Machine-learning estimates for known or invented materials

Crystal, Symmetry, Method, E_vac − E_VBM [eV]
Al1 Si1 Te3(0001) slab, R-3, ML-r²SCAN, 5.65